However they are worded, all statements below give machine-learned estimates of the named method's results, not calculations or measurements. Some random noise has been added.

For the nearest-neighbour configuration of the Ni interstitial and substitutional Te on the O site in wurtzite BeO (remark: all defects neutral), the pair binding energy at the surrogate HSE06 level of theory is 1.48 eV.
The surrogate HSE06 number for the neutral-state binding energy of one C atom in an interstitial position in the first coordination shell of C on the Sb sublattice in GaSb (F-43m) is 2.53 eV.
The overall cluster binding energy (all species neutral, positive when more stable than the fully separated parts) obtained with surrogate HSE06 for the vacancy-dopant cluster Al2BeV in Ge (Fd-3m) is 1.9 eV.
Result for one Pt atom in an interstitial position added to a cluster of one Zn substituted next to a vacancy in silicon (remark: all defects neutral), surrogate HSE06 level, stepwise interstitial binding energy: about 4.38 eV.
Surrogate r2SCAN predicts the interfacial segregation energy (energy at the preferred interface site, taking the semiconductor interior as zero) for an extra Ta atom between lattice sites at the Pd2Si/SiGe(110) interface (remark: an idealized interface) to be -2.47 eV.
At the surrogate r2SCAN level, the work of separation after relaxation for Ru(0001) in contact with CuAl2-type Ni2B(101) across an interface containing C at 0.85 monolayer coverage (remark: not checked against measurements) is 3.2 J/m2.
The surrogate HSE06 value of the interstitial trapping energy for interstitial Ag attached to the vacancy-dopant cluster SeV in germanium (remark: all defects neutral) is 3.0 eV.
Surrogate HSE06 binding energy (neutral pair relative to its separate neutral parts, positive if bound) for SiGe, ordered as zinc blende (the real alloy is random) containing the Y_Ge substitutional defect and Ru at a site normally held by Ge as nearest neighbours: 1.1 eV.
The work of separation (relaxed separated slabs minus the joined interface, per unit area, with the impurity on its preferred side) that surrogate r2SCAN+rVV10 assigns to Ru(0001) on MoO2(-101) (tugarinovite structure) with Mg at an areal density of 8.6 nm^-2 between them (remark: this method has passed no lab check, and failed one on pairs that react) is 2.73 J/m².
For Hf at an interstitial site sitting between the Sn (white tin) film and the Si(110) surface (remark: an idealized interface), surrogate r2SCAN gives the segregation energy (minimum dopant energy over interface sites minus its energy within the semiconductor) as about -1.4 eV.
